Approximate values from a learned model for known or invented materials (not first-principles results).

When orthorhombic Sn3O3N2 [Cmcm, No. 63] is calculated with ML-DFT (r2SCAN), the estimated band gap volume deformation potential is -7.9 eV.

We ran ML-r2SCAN+rVV10 on rhombohedral GeSe [R3m, No. 160] and found that its estimated band gap volume deformation potential is 3.4 eV.

When orthorhombic NaCdVO4 [Cmcm, No. 63] is calculated with ML-DFT (r2SCAN), the estimated band gap volume deformation potential is -0.6 eV.

When monoclinic NiAuF4 [C2/c, No. 15] is calculated with ML-r2SCAN+rVV10, the estimated band gap volume deformation potential is 0.4 eV.

We ran ML-r2SCAN+rVV10 on monoclinic In2HfSe3 [P21/m, No. 11] and found that its estimated band gap volume deformation potential is 4.4 eV.

We ran ML-r2SCAN+rVV10 on tetragonal Ba11Ca3Hf3S20 [P4/mmm, No. 123] and found that its estimated band gap volume deformation potential is 1.7 eV.

We ran ML-DFT (r2SCAN) on orthorhombic Zn2SbN3 [Cmc21, No. 36] and found that its estimated band gap volume deformation potential is -3.0 eV.

We ran ML-r2SCAN+rVV10 on monoclinic LaAgTeSe [P21, No. 4] and found that its estimated band gap volume deformation potential is 1.7 eV.

We ran ML-DFT (r2SCAN) on trigonal BeB16N16 [P3m1, No. 156] and found that its estimated band gap volume deformation potential is -0.3 eV.

When triclinic RuSi3 [P-1, No. 2] is calculated with ML-DFT (r2SCAN), the estimated band gap volume deformation potential is 0.0 eV.

When MnVSn4O10 [C2/c] is calculated with ML-r2SCAN+U, the estimated band gap volume deformation potential is 0.7 eV.

When cubic AgAc5Se8 [F-43m, No. 216] is calculated with ML-r2SCAN+rVV10, the estimated band gap volume deformation potential is 0.3 eV.

We ran ML-r2SCAN+U on triclinic NbW3(MnO4)6 [P1, No. 1] and found that its estimated band gap volume deformation potential is -1.2 eV.

When Cu2InZnO4 [P-3m1] is calculated with ML-DFT (r2SCAN), the estimated band gap volume deformation potential is -2.7 eV.

We ran ML-DFT (r2SCAN) on Mg5(PO4)3H [P63/m] and found that its estimated band gap volume deformation potential is -6.5 eV.

When monoclinic K2Sr3O4 [C2/c, No. 15] is calculated with ML-DFT (r2SCAN), the estimated band gap volume deformation potential is -4.1 eV.